Compound & Space group & Functional & Result \\
\hline
monoclinic Na3GaSe3 & C2/m & ML-r²SCAN + SOC & energy separation of the spin-split conduction bands 0.0 meV \\
Sn3S2 & Fd-3m & ML-r²SCAN+rVV10 & E_coh with spin-orbit coupling 3.45 eV per atom \\
Ca2IrRh6 & P-3m1 & ML-r2SCAN & atomization energy per atom 5.14 eV per atom \\
triclinic LiLa2MgTaMnO8 & P1 & ML-r²SCAN+U & κ_min 1.28 W m⁻¹ K⁻¹ \\
cubic MnTl2Sn4 & I4132 & ML-r2SCAN & atomization energy per atom 2.79 eV per atom \\
cubic Na16La6N & Im-3m & ML-r2SCAN & elastic stiffness constant C12 6 GPa \\
hexagonal Mn3Pt & P63/mmc & ML-r2SCAN & lowest plasmon energy 13.1 eV \\
tetragonal CaBe2N2 & I4/mcm & ML-r2SCAN & vibrational contribution to the free energy at 100 K 99.2 meV atom⁻¹ \\